Compound & Space group & System & Functional & Remark & Result \\
\hline
PdY3Zn8 & P4/mmm, #123 & - & ML-DFT-r2SCAN & - & cohesive energy with SOC 2.7 eV atom⁻¹ \\
AsSbO4 & I41/amd, #141 & Sb on the As site & ML-r2SCAN with HSE06 band edges & further charges may be stable & acceptor level (0/-) below E_c 1.1 eV \\
La2ScAg & Fm-3m, #225 & - & ML-DFT-r2SCAN & - & single-crystal elastic constant C11 55 GPa \\
MgNb4O11 & P6322, #182 & - & ML-DFT-r2SCAN & - & ionic dielectric constant 99 \\
Zr2CuSi4 & Cmcm, #63 & - & ML-DFT-r2SCAN & - & color coordinate L* 78 \\
MnHf2TaSb5 & Cm, #8 & - & ML-DFT-r2SCAN & - & magnetization 0.06 T \\
SrMn3P2 & C2/m & - & ML-DFT-r2SCAN & - & vibrational Helmholtz energy A_vib at 298 K -11 meV/atom \\
Ac8SiIr2 & C2/m, #12 & - & ML-DFT-r2SCAN & - & unscreened free-electron (Drude) plasma energy 2.1 eV \\
La3SbO3 & C2/m, #12 & - & ML-DFT-r2SCAN & - & h⁺ polaron binding energy 66 meV \\
Ga8GeO14 & Pmc21, #26 & - & ML-PBEsol+U & - & ionic dielectric constant 7 \\
V6Al5O & Immm & - & ML-DFT-r2SCAN & - & lowest of the three principal unscreened plasma energies 1.6 eV \\
Au2SiTe4 & I-42m, #121 & - & ML-r2SCAN+rVV10 & - & reflectance (λ = 550 nm) 23 % \\